Surrogate-model predictions

CuPd(110)–MgF2(110) interface; surrogate r2SCAN+rVV10 (remark: this method failed a lab check: a work of adhesion's change between two substrates); reversible work per unit area to separate the interface into two free surfaces: 0.61 J m-2
Na4OI2(001)/SnO2(110) junction; surrogate r2SCAN+rVV10; work per unit area to separate the interface into two free surfaces: 0.51 J m-2
TaSi2(10-11)/Cr2O3(01-12) junction; surrogate r2SCAN+rVV10 (remark: this method failed a lab check: work of separation); work per unit area to separate the interface into two free surfaces: 2.15 J m-2
Ti(10-11)/FeB(210) junction; surrogate r2SCAN+rVV10; work per unit area to separate the interface into two free surfaces: 4.39 J m-2
Im-3m Ta(110) on P-62m CaAgP(10-10); surrogate r2SCAN+rVV10 (remark: this method failed a lab check: work of separation); work per unit area to separate the interface into two free surfaces: 3.13 J m-2
Pd13Te3(111)/Zr2InN(0001) junction; surrogate r2SCAN+rVV10; work per unit area to separate the interface into two free surfaces: 4.41 J m-2
HfS2(0001)/RbSmO2(10-11) junction; surrogate r2SCAN+rVV10; work per unit area to separate the interface into two free surfaces: 0.41 J m-2
Ta5N6(0001)/MgTe(10-10) junction; surrogate r2SCAN+rVV10 (remark: this method failed a lab check: work of separation); work per unit area to separate the interface into two free surfaces: 1.37 J m-2
NbSb2(20-1)/Nb(100) junction; surrogate r2SCAN+rVV10; work per unit area to separate the interface into two free surfaces: 2.87 J m-2
CoGe(001)/Bi2Te3(0001) junction; surrogate r2SCAN+rVV10 (remark: this method failed a lab check: work of separation); work per unit area to separate the interface into two free surfaces: 1.25 J m-2
CuAl2(211)/tetragonal BaTiO3(210) junction; surrogate r2SCAN+rVV10 (remark: this method failed a lab check: work of separation); work per unit area to separate the interface into two free surfaces: 2.05 J m-2
Pnma IrSi(011) on P21/c Pb2O3(10-2); surrogate r2SCAN+rVV10 (remark: this method failed a lab check: work of separation); work per unit area to separate the interface into two free surfaces: 2.37 J m-2